Estimates, from a fitted model

# ML-estimated band gap [eV]; ML-estimated formation enthalpy [eV per atom]
Ba2SmCu3S1.8O4.2: 1.48 -2.09
AlK3Sb2: 1.21 -0.54
SbSe0.95Te0.05I: 1.62 -0.27
AlCaBrO2: 6.20 -3.11
SrGeOS2 (P2_12_12_1, no. 19): 3.85 -1.77
Ba2Si5O8 (Pmn2_1, no. 31): 4.60 -2.93
K2.7Cs0.3SmAs2S8: 2.27 -1.07
Mg1.88Sm0.12Ge: 0.52 -0.40